Properties predicted by machine learning for materials that may not exist (not simulated directly)

ML-r2SCAN+D4 run on trigonal BSBr (0001) (P-3m1) finished: ionization potential (IP) = 6.2 eV
ML-r²SCAN run on orthorhombic HfSc2CrS6 (Pmmm) finished: formation enthalpy = -1.8 eV/atom
ML-GGA-PBEsol run on tetragonal HfLaGe3 (213) (I4mm) finished: E_surf = 1.2 J/m²
ML-r2SCAN+rVV10 with HSE06 band edges run on monoclinic GaInTe3 (Cc), native tellurium interstitial, growth conditions giving the lowest defect formation energy (remark: further charges may be stable) finished: midgap formation energy = 1.4 eV